Wherever a method is named below, the value is a machine-learned estimate of what it would give, not a calculation or measurement. Some random noise has been added.

For a system consisting of a vacancy with three Te and one Be on neighbouring lattice sites in Si, the ML-predicted HSE06 cluster binding energy (isolated neutral vacancy and dopants minus the neutral cluster) is 10.0 eV.
The ML-predicted HSE06 number for the attachment energy (one extra neutral interstitial joining a neutral cluster, positive if bound) of the defect in Si (Fd-3m) made by adding a single C interstitial to the vacancy-dopant cluster C3V is 2.6 eV.
With ML-predicted HSE06, the pair binding energy for the 1NN complex of the Zn_Ge substitutional defect with the H_Ge substitutional defect in SiGe, ordered as zinc blende (the real alloy is random) (remark: all defects neutral) is about 1.1 eV.
The pair binding energy (energy of the isolated neutral defects minus that of the neutral pair) for the nearest-neighbour pair of an interstitial Co atom and one Co atom in place of a host Ge atom in germanium, according to ML-predicted HSE06, is 1.75 eV.
Going by ML-predicted HSE06, the incremental binding energy (separate cluster and interstitial minus the combined complex, all neutral) for Cu at an interstitial site trapped by a dopant-vacancy complex of composition Be2V in germanium should be 2.6 eV.
ML-predicted HSE06 | the Mg-on-Ge substitution in the first coordination shell of a vacancy on the Si sublattice in SiGe (F-43m) | defect-pair binding energy (all species neutral, positive for attraction) | about 2.5 eV
With exchange and correlation described by ML-predicted HSE06, the overall cluster binding energy (all species neutral, positive when more stable than the fully separated parts) for the SeN2V cluster in germanium is 5.3 eV.
Question: For Pd at an interstitial site held at a vacancy decorated with two Ge on adjacent substitutional sites in silicon (remark: all defects neutral), what is the incremental interstitial binding energy in ML-predicted HSE06? Answer: about 3.97 eV.
For the binding energy (neutral pair relative to its separate neutral parts, positive if bound) of a complex of an interstitial Hf atom and interstitial Ru at nearest-neighbour separation in Ge (Fd-3m), ML-predicted HSE06 yields 1.8 eV.
Modelling a substitutional Na atom and the C_i defect in adjacent positions in the Ge lattice with ML-predicted HSE06, one finds that the pair binding strength (energy by which the neutral pair lies below its separate neutral constituents) is 3.14 eV.
